Within ML-hybrid DFT (HSE06), monoclinic In$_{2}$RbCsAs$_{4}$O$_{14}$ (C2) is found to have a predicted band gap E$_{g}$ of 4.69 eV.

Within ML-DFT (r2SCAN), tetragonal Al$_{2}$GeTe (P$\bar{4}$m2) (remark: without LO-TO splitting) is found to have a highest phonon wavenumber at q = 0 (without LO–TO splitting) of 378 cm-1.

Within ML-DFT (r2SCAN), the (10$\bar{1}$3) surface of trigonal NiCo$_{4}$Sc$_{4}$ (P$\bar{3}$m1) is found to have a work function of 3.45 eV.

Sr interstitial migration in cubic Sr$_{2}$Ge (distrontium germanide) (Fm$\bar{3}$m) (ion charge: 2, path: the easiest) was studied in ML-r²SCAN on a learned potential's paths, where its migration energy barrier equals 0.51 eV.

hexagonal W$_{2}$CuN$_{3}$ (P$\bar{6}$m2) was studied in ML-DFT (r2SCAN), where its B$_{0}$ equals 293 GPa.

Fm-3m Rh(111) on R-3m Tl2O(0001) was studied in ML-r²SCAN+rVV10 with HSE06 band edges (remark: this method failed a lab check), where its φ$_{Bn}$ equals -0.13 eV.

The interchange of one Ti atom and one Zr atom in hexagonal TiZr$_{2}$O$_{6}$ (P$\bar{6}$2m) (charge: 0) was studied in ML-DFT (r2SCAN), where its energy required to interchange two atoms on nearby lattice sites equals 0.57 eV.

I-4 ZnAl2Te4(100) on Fm-3m KBr(100) was studied in ML-r²SCAN+rVV10 (remark: this method failed a lab check), where its work of separation (WoS) equals 0.12 J m-2.

cubic AlNi$_{3}$Na (Pa$\bar{3}$) was studied in ML-DFT (r2SCAN), where its B$_{0}$ equals 109 GPa.

Within ML-r²SCAN+rVV10, monoclinic HgCdO$_{2}$(100) on a CoGaS$_{2}$(101) [I$\bar{4}$2d] substrate, coincidence cell 2 (remark: this method failed a lab check) is found to have a work of separation (WoS) of 0.99 J m-2.

Within ML-r²SCAN+rVV10, amorphous Co43La43Al14 oxide (remark: a learned potential made the glass) is found to have an E-modulus of 85 GPa.

Within ML-r²SCAN+rVV10, the (310) surface of orthorhombic GaIn$_{4}$Mg$_{10}$Na$_{5}$S$_{20}$ (Pmn2$_{1}$) is found to have a surface energy σ of 0.70 J m-2.

Within ML-r²SCAN+rVV10, Ba10SnGeTe6S6 (R3) is found to have a hole effective mass of 6.4 m0.

Within ML-DFT (r2SCAN), orthorhombic BiReCo$_{3}$NO (Cmcm) is found to have a ΔE$_{f}$ of -0.13 eV/atom.

Within ML-hybrid DFT (HSE06), interstitial S (S$_\text{i}$) in monoclinic Fe$_{2}$AgLiS$_{4}$ (Pc) (remark: further charges may be stable) is found to have a transition level ε(+1/0) measured from the VBM of 0.40 eV.

Within ML-r²SCAN+rVV10, Pb2SiSe4 (P21/c) is found to have an electron effective mass of 0.60 m0.

CsYP2S7 (C2) was studied in ML-GW (G0W0@r²SCAN), where its predicted band gap E$_{g}$ equals 4.20 eV.

Cr and Sc on each other's sites in Sc2Cr4O5 (I-43m) (charge: 0) was studied in ML-DFT (r2SCAN), where its energy required to interchange two atoms on nearby lattice sites equals 1.86 eV.

Within ML-r²SCAN+U, SrCaV(PO4)2 (Immm) is found to have an electron effective mass of 0.57 m0.

The (0001) surface of trigonal Li$_{2}$V$_{5}$Pd$_{2}$N$_{6}$ (P3m1) was studied in an ML model of the study of adsorption in HSE06 (starting from r²SCAN's structures), where its HSE06 ΔE$_{ads}$(F) equals 0.25 eV.

Within ML-DFT (r2SCAN), TmTi8In7Si8 (P-1) is found to have a plasma frequency of 2.42 eV.

Within ML-DFT (r2SCAN), the Zr impurity in Rh at T = 850 K is found to have a free energy of grain boundary segregation of -0.53 eV.

Within ML-r²SCAN+rVV10, orthorhombic MgCu$_{2}$SiSe$_{2}$S$_{2}$ (Pmn2$_{1}$) is found to have a hole effective mass of 1.08 m0.

Within ML-r²SCAN+rVV10, triclinic Na$_{6}$SiHg$_{3}$Cl$_{14}$ (P$\bar{1}$) is found to have a predicted band gap E$_{g}$ of 2.82 eV.